Estimated by a model fitted to DFT

When Cmcm SrSn(010) on Fd-3m NdMg2(111) is calculated with ML-predicted r2SCAN+rVV10, the interfacial work of separation is 1 J/m2.
When Im-3m W(110) on R-3m La2GeI2(0001) is calculated with ML-predicted r2SCAN+rVV10 (remark: this method failed a lab check: work of separation), the interfacial work of separation is 0.4 J/m2.
When a film of tetragonal Sn (110) on trigonal TiTe2 (0001) is calculated with ML-predicted r2SCAN+rVV10, the interfacial work of separation is 0.5 J/m2.
When P4/mcc TaTe4(100) on I-42d ZnGeAs2(110) is calculated with ML-predicted r2SCAN+rVV10 (remark: this method failed a lab check: work of separation), the interfacial work of separation is 0.5 J/m2.
When a film of W (110) [Pm-3n] on hexagonal Ho (10-11) is calculated with ML-predicted r2SCAN+rVV10, the interfacial work of separation is 3.9 J/m2.
We ran ML-predicted r2SCAN+rVV10 on a film of TaN (10-10) [P-6m2] on orthorhombic CoGe2 (110) and found that its interfacial work of separation is 1.9 J/m2.
When P63/mcm Zr5Ge3(10-10) on Pm-3m MgPd(110) is calculated with ML-predicted r2SCAN+rVV10, the interfacial work of separation is 3 J/m2.
When P4/mmm FeNi(101) on P63/mmc Ru2B3(10-11) is calculated with ML-predicted r2SCAN+rVV10, the interfacial work of separation is 4.6 J/m2.
When an Ir (111)/rock salt-structured ScN (001) stack is calculated with ML-predicted r2SCAN+rVV10 (remark: this method failed its lab check), the interfacial work of separation is 2.2 J/m2.
When a film of cubic Mg2Si (111) on trigonal Pr2O3 (01-11) is calculated with ML-predicted r2SCAN+rVV10, the interfacial work of separation is 1 J/m2.
When Fm-3m Cu(110) on P6/mmm LaCu2(10-10) is calculated with ML-predicted r2SCAN+rVV10, the interfacial work of separation is 3 J/m2.
We ran ML-predicted r2SCAN+rVV10 on a film of orthorhombic In4Te3 (010) on rhombohedral MnTiO3 (0001) and found that its interfacial work of separation is 0.6 J/m2.